Surrogate-model predictions

Within ML-predicted HSE06, lutetium at an aluminum site next to interstitial beryllium in wurtzite AlN is found to have a stabilization energy of the pair in Lu_Al(0) + Be_i(0) → Lu_Al–Be_i(0) of 0.51 eV.
Na in place of one In atom next to Sn replacing an In atom in InGaZnO4 (P2/m) (an ordered alloy) was studied in estimated HSE06, where its equilibrium binding energy at mid-gap equals 0.79 eV.
A single F atom replacing O directly beside Sr substituting for Sc in cubic Sc2O3 (Ia-3) was studied in surrogate HSE06, where its binding energy in the neutral charge state equals 5.16 eV.
Within ML-HSE06, the As_Si-Na_i pair in diamond cubic Si is found to have a binding energy with pair and constituents neutral of 0.09 eV.
Within ML-predicted HSE06, a F atom occupying an O site next to a Li_i interstitial in alpha-quartz SiO2 (P3221) is found to have a binding energy for E_F pinned at the conduction band's bottom of -0.03 eV.
A complex of Li in place of one Al atom and an extra, interstitial N atom in corundum (Al2O3) was studied in surrogate HSE06, where its complex binding energy for total charge 0 equals 2.87 eV.
Sb at a Ge site next to a Co_i interstitial in rutile GeO2 was studied in ML-estimated HSE06, where its binding energy (positive if they attract) (between neutral defects) equals -0.15 eV.
A nearest-neighbor pair of iron replacing an indium atom and aluminum substituting for indium in ZB InP was studied in surrogate HSE06, where its binding energy (attraction positive) for Al_In(0) + Fe_In(0) → Al_In–Fe_In(0) equals -0.01 eV.
Within ML-HSE06, a complex of Cl at an O site and a Ga atom occupying a Cu site in cuprite Cu2O is found to have a binding energy with pair and constituents neutral of 0.12 eV.
Magnesium in place of one indium atom next to niobium replacing a gallium atom in In0.5Ga0.5As, with In and Ga in alternate (001) planes (the real alloy is mostly random) was studied in surrogate HSE06, where its binding energy for all-neutral constituents equals 0.58 eV.
Within surrogate HSE06, Mg at a site normally held by Hf directly beside the Hf vacancy in Hf0.5Zr0.5O2 in hafnia's polar orthorhombic form, with Hf and Zr in alternate (001) planes is found to have a binding energy (positive if they attract) (Mg_Hf(-2) + v_Hf(-4) → Mg_Hf–v_Hf(-6)) of -0.9 eV.
A single Ba atom replacing Zr paired with substitutional Si on the O site at nearest-neighbour distance in monoclinic ZrO2 (P21/c) was studied in estimated HSE06, where its binding energy of the complex formed via Ba_Zr(-2) + Si_O(+6) → Ba_Zr–Si_O(+4) equals 3.69 eV.
Within surrogate HSE06, the I_O-Sr_Zn complex in wurtzite ZnO (P63mc) is found to have a stabilization energy of the pair in I_O(+2) + Sr_Zn(0) + h⁺ → I_O–Sr_Zn(+3) of 0.25 eV.
The 1NN complex of a single Ni atom replacing Hf with substitutional As on the O site in ferroelectric orthorhombic HfO2 was studied in surrogate HSE06, where its complex binding energy for total charge -1 equals 2 eV.
Si on the In sublattice paired with Cd at a site normally held by In at nearest-neighbour distance in bixbyite In2O3 was studied in surrogate HSE06, where its binding energy (positive if they attract) (between neutral defects) equals 2.49 eV.
Re on Si's site next to Sb on Si's site in orthorhombic Si2N2O was studied in ML-estimated HSE06, where its neutral complex dissociation energy equals 1.12 eV.